Throughout this document, values are a machine-learned model's estimates of what the named functional would produce, not calculations or measurements. Some random noise has been added.

The ML-DFT-HSE06 prediction for the association energy for neutral defects (energy released on pairing) of interstitial Mn next to interstitial Ti in diamond-cubic Ge (Fd-3m) is 1.8 eV.
The entry for a V_{Al}-Cr_{Al} pair in AlN records the ML-DFT-HSE06 pair binding energy (> 0 is attractive) for neutral pair from neutral constituents as 2.1 eV.
For an overlayer of Cd (0001) on YF3 (010) (β-YF3 type) with 2.4 Mn atoms per square nanometre at the buried interface (remark: not checked against measurements), we find the ML-DFT-r2SCAN relaxed separation work to be about 0.2 J m⁻².
For the relaxed interfacial work of separation of the TiN (001)/NiGe (111) (MnP type) interface after the addition of B at 6.1 atoms per nm² (remark: this method has passed no lab check, and failed one on pairs that react), ML-r2SCAN+rVV10 yields 2.03 J m⁻².
ML-DFT-HSE06 | an oxygen monovacancy next to an interstitial nickel atom in quartz-type GeO2 | binding energy of the complex for neutral pair from neutral constituents (positive = bound) | 2.8 eV
For the interfacial segregation energy (energy at the preferred interface site, taking the semiconductor interior as zero) of a single Li interstitial located at the Si (111)/Ta5Si3 boundary (remark: an idealized interface), ML-DFT-r2SCAN yields -0.32 eV.
ML-r2SCAN+rVV10 predicts the relaxed work of separation (impurity left on the energetically preferred surface) for the Ir (001)/NaF (001) (rock salt type) junction incorporating P at a dose of 9.6e14 cm^-2 (remark: this method failed a lab check: a work of adhesion's change between two substrates) to be about 0.42 J m⁻².
With ML-r2SCAN+rVV10, the relaxed work of separation for W (110) on TaN-terminated TaN (10-11) (tungsten carbide structure) with 3.3 atoms of N per square nanometre trapped beneath the film (remark: this method has passed no lab check, and failed one on pairs that react) is about 3.58 J m⁻².
In the ML-DFT-r2SCAN description of the Ga_Si substitutional defect at the SiGe (110) face beneath a layer of Ru (remark: an idealized interface), the best-site segregation energy is -0.60 eV.
The table lists the ML-DFT-HSE06 complex binding energy (neutral defects, energy cost of separating the pair) for Br on C's site next to F on C's site in 4H-SiC (P63mc) as about 2.3 eV.
The table lists the ML-DFT-r2SCAN segregation energy (minimum dopant energy over interface sites minus its energy within the semiconductor) for S occupying one Si site at the interface of Ga on SiGe (001) (remark: an idealized interface) as -1.8 eV.
For an overlayer of Ga (010) on CoSi (001) (FeSi type) with an amount of F equivalent to 1.38 ML at the buried interface (remark: this method has passed no lab check, and failed one on pairs that react), the work of adhesion (energy per area to part the interface into relaxed surfaces, leaving the impurity where the energy is lower) expected from ML-r2SCAN+rVV10 is about 1.3 J m⁻².
Here the capture energy (drop in energy on adding one neutral interstitial to the neutral cluster) for the complex formed when the H interstitial joins the BeV cluster in diamond cubic Si (Fd-3m) is given by ML-DFT-HSE06 as 2.57 eV.
